Approximate values: calculated results with some random noise added.

Q: What is the approximate DFT (r2SCAN) vacancy formation energy for diffusion of Cu-site Al via Cu vacancies in copper? A: 1.29 eV.
System: diffusion of Al-site Cr via Al vacancies in aluminum (remark: The lowest form has the vacancy as far from the guest as the definition allows, so they may repel, and be kept together only by the definition); functional: approximate DFT (r2SCAN); vacancy formation energy: 1.1 eV.
Within the approximate DFT (r2SCAN) approximation, the migration barrier (in all three dimensions) for H diffusing interstitially in zincblende boron arsenide (+1 charge state) takes the value 0.83 eV.
What does approximate hybrid DFT (HSE06) give for the metastable transition level below conduction band (+3/+2) of a nearest-neighbor Hᵢ–V_C pair in beta-silicon carbide (remark: the atom fills the vacancy)? 1.08 eV.
Approximate DFT (r2SCAN) segregation energy at the deepest site for Ir alloyed with Br (T = 400 K): about -2.28 eV.
